According to ML-DFT-r2SCAN, a (1 1 0) slab of tetragonal C3TaTc2Ti2 (I4/mmm) has a surface energy of 2.05 J/m². At the ML-DFT-r2SCAN level, a (1 1 0) slab of cubic Ba5Ca8Sr12Te25 (Im-3) shows a surface energy of 0.48 J/m².